Neural-network predictions

When a NiAl(110)/YAlO₃(001) stack is calculated with ML-r2SCAN+rVV10, the interface distance d_int is 1.91 angstrom.
We ran ML-r2SCAN+rVV10 on an Ag(001)/Ti-terminated Ti₂SC(0001) stack and found that its interface distance d_int is 2.35 angstrom.